Machine-learning estimates for possibly hypothetical materials (not calculations).

According to ML-DD-RSH-CAM with spin-orbit coupling, Ca7CdO8 (P4/mmm) has an estimated band gap E_g of 5.34 eV.
At the ML-HSE06 level, Ti13O22 (P-1) shows an estimated band gap E_g of 1.12 eV.
According to ML-HSE06, SrGe2O4 (P-1) has an estimated band gap E_g of 4.12 eV.
According to ML-GW (G0W0 from r2SCAN), KCaIrH6 (F-43m) has an estimated band gap E_g of 5.53 eV.
At the ML-HSE06 level, BiErCl6 (Cmce) (remark: 4f levels left out) shows an estimated band gap E_g of 4.48 eV.
At the ML-HSE06 level, Mn6Nb2PO15 (Cmcm) shows an estimated band gap E_g of 2.53 eV.
At the ML-HSE06 level, K4Rb2SmGdTa4O16 (C2/c) (remark: 4f levels left out) shows an estimated band gap E_g of 5.24 eV.
According to ML-HSE06, SrAg2NiF6 (P21/c) has an estimated band gap E_g of 3.86 eV.
At the ML-HSE06 level, Ag6B6Te9Se4S (P4/nmm) shows an estimated band gap E_g of 0.88 eV.
According to ML-DD-r2SCANH with spin-orbit coupling, Rb2UWSb2O12 (C2/m) has an estimated band gap E_g of 4.90 eV.
At the ML-HSE06 level, NbSe (P63mc) shows an estimated band gap E_g of 0.00 eV.
According to ML-HSE06, LaMg2Cd9 (I41/amd) has an estimated band gap E_g of 0.00 eV.